Task: estimate the ML-r2SCAN meta-GGA result for V solute in W at 400 K.
Answer: Gibbs energy of GB segregation -0.23 eV

Q: What does ML-r2SCAN meta-GGA give for Ta solute in Ni at 450 K?
A: The Gibbs energy of GB segregation is -0.52 eV.

Task: estimate the ML-r2SCAN meta-GGA result for Zn in Ta at 550 K.
Answer: Gibbs energy of GB segregation -0.81 eV

Task: estimate the ML-r2SCAN meta-GGA result for Re solute in Mo at 850 K.
Answer: Gibbs energy of GB segregation -0.27 eV

Q: What does ML-r2SCAN meta-GGA give for V in Co at 900 K?
A: The Gibbs energy of GB segregation is -0.17 eV.

Q: What does ML-r2SCAN meta-GGA give for Br solute in Ir at 600 K?
A: The Gibbs energy of GB segregation is -1.80 eV.

Task: estimate the ML-r2SCAN meta-GGA result for Pd solute in Ta at 550 K.
Answer: Gibbs energy of GB segregation -0.54 eV

Q: What does ML-r2SCAN meta-GGA give for V solute in Al at 600 K?
A: The Gibbs energy of GB segregation is -0.22 eV.

Q: What does ML-r2SCAN meta-GGA give for Hf in Ni at 700 K?
A: The Gibbs energy of GB segregation is -0.89 eV.

Q: What does ML-r2SCAN meta-GGA give for Sr in Ti at 850 K?
A: The Gibbs energy of GB segregation is -0.47 eV.

Q: What does ML-r2SCAN meta-GGA give for Mn solute in Cu at 500 K?
A: The Gibbs energy of GB segregation is -0.24 eV.

Q: What does ML-r2SCAN meta-GGA give for Mn solute in Cu at 850 K?
A: The Gibbs energy of GB segregation is -0.23 eV.

Task: estimate the ML-r2SCAN meta-GGA result for Si solute in Ni at 700 K.
Answer: Gibbs energy of GB segregation -0.39 eV

Q: What does ML-r2SCAN meta-GGA give for Os in Pd at 750 K?
A: The Gibbs energy of GB segregation is -0.18 eV.

Q: What does ML-r2SCAN meta-GGA give for Ba in Ti at 650 K?
A: The Gibbs energy of GB segregation is -0.60 eV.

Q: What does ML-r2SCAN meta-GGA give for Bi solute in Pt at 550 K?
A: The Gibbs energy of GB segregation is -0.72 eV.

Q: What does ML-r2SCAN meta-GGA give for Re solute in Cu at 450 K?
A: The Gibbs energy of GB segregation is -0.27 eV.

Q: What does ML-r2SCAN meta-GGA give for Re solute in Pt at 650 K?
A: The Gibbs energy of GB segregation is 0.00 eV.

Q: What does ML-r2SCAN meta-GGA give for Zn solute in Ni at 500 K?
A: The Gibbs energy of GB segregation is -0.18 eV.

Q: What does ML-r2SCAN meta-GGA give for I in Al at 550 K?
A: The Gibbs energy of GB segregation is -1.79 eV.

Q: What does ML-r2SCAN meta-GGA give for Br solute in Ag at 450 K?
A: The Gibbs energy of GB segregation is -0.57 eV.

Q: What does ML-r2SCAN meta-GGA give for Ti solute in Ta at 600 K?
A: The Gibbs energy of GB segregation is -0.41 eV.

Task: estimate the ML-r2SCAN meta-GGA result for N solute in Ni at 500 K.
Answer: Gibbs energy of GB segregation -0.89 eV

Q: What does ML-r2SCAN meta-GGA give for Sr solute in Cu at 850 K?
A: The Gibbs energy of GB segregation is -1.93 eV.